Machine-learning estimates, not calculations

According to estimated r2SCAN+rVV10, a lanthanum monotelluride (100)/Mo5Ge3(110) stack has a work of interfacial separation of 1.86 J/m².

At the estimated r2SCAN+rVV10 level, a tin(IV) fluoride (001)/Pb2OClF(010) stack shows a work of interfacial separation of 0.24 J/m².